* Cd₃SiO₅ in P4/nmm, no. 129, Hᵢ defect, at the defect's most favorable μ limit: ML-r²SCAN with HSE06 band edges (remark: further charges may be stable) formation energy E_f of the defect with charge +1 for a Fermi level at the top of the valence band -1.94 eV
* Li₂Sn₂Te₂S in P2₁, no. 4, Ga(Sn) defect, at the defect's most favorable μ limit: ML-r²SCAN+rVV10 with HSE06 band edges (remark: further charges may be stable) formation energy E_f of the defect with charge +1 for a Fermi level at the top of the valence band 0.57 eV
* Ba4NaNdO6 in Cmcm, Na on Ba's site, in the growth that favours it most: ML-r²SCAN with HSE06 band edges (remark: further charges may be stable) formation energy E_f of the defect with charge +1 for a Fermi level at the top of the valence band 1.10 eV
* Ag₂HgGeS₄ in Pc, no. 7, Hg(Ge) defect, at the defect's most favorable μ limit: ML-r²SCAN with HSE06 band edges (remark: further charges may be stable) formation energy E_f of the defect with charge +1 for a Fermi level at the top of the valence band 1.71 eV
* GaN in P6₃mc, no. 186, Sc(Ga) defect, at the defect's most favorable μ limit: ML-r²SCAN with HSE06 band edges (remark: further charges may be stable) formation energy E_f of the defect with charge +1 for a Fermi level at the top of the valence band 1.31 eV
* MoSe₂ in P6₃/mmc, no. 194, Re(Mo) defect, at the defect's most favorable μ limit: ML-r²SCAN+rVV10 with HSE06 band edges (remark: further charges may be stable) formation energy E_f of the defect with charge +1 for a Fermi level at the top of the valence band -0.06 eV
* Ag₂CrBS₄ in I4̄, no. 82, V(S) defect, at the defect's most favorable μ limit: ML-r²SCAN with HSE06 band edges (remark: further charges may be stable) formation energy E_f of the defect with charge +1 for a Fermi level at the top of the valence band 1.39 eV
* AgAlTeS in I2₁2₁2₁, no. 24, Hf(Al) defect, at the defect's most favorable μ limit: ML-r²SCAN+rVV10 with HSE06 band edges (remark: further charges may be stable) formation energy E_f of the defect with charge +1 for a Fermi level at the top of the valence band 0.31 eV